Estimates, from a fitted model

# ML-estimated melting temperature [K]; ML-estimated shear modulus [GPa]
Rb$_9$SbTe$_6$, 960 6.2
MnSr$_2$N$_2$, 1500 35
Bi$_4$Pt$_5$, 1100 31
Al$_4$Cu$_3$I$_2$O$_{16}$, 1400 67
tellurium tetrabromide (TeBr$_4$), 450 5.6
nickel dioxide (NiO$_2$), 1300 55
SiF3, 270 8.0
ZrI4, 710 6.7
Mn$_2$Sn$_2$RhF$_{15}$, 900 20
Pt$_3$Ga$_2$Se$_2$, 1100 35
IrK2I6, 750 6.0
Co$_3$In$_2$Se$_2$, 1200 44
cubic Zr$_{57}$Os$_{13}$ (Pm-3), 1800 51
KTl, 660 6.4
cerium monocarbide (CeC), 2100 40
NiAgS, 1100 32
hexagonal MgAgN (P6$_3$/mmc), 1300 54
Sm$_{26}$Os$_8$Pd$_9$, 1200 24
Li$_3$LaBr$_6$, 830 12
Ba$_3$Tl, 1000 8
Na$_2$H$_5$F$_7$, 350 9
WNa2Br6, 710 6.5
Sr4Pd3, 1000 15
orthorhombic calcium bromide iodide (CaIBr) (Pnma), 980 8